Surrogate-model predictions

Task: estimate the ML-predicted r²SCAN result for diffusion of the Sn_Ca-V_Ca complex in fluorite-type calcium difluoride (2- charge state).
Answer: migration barrier 2.06 eV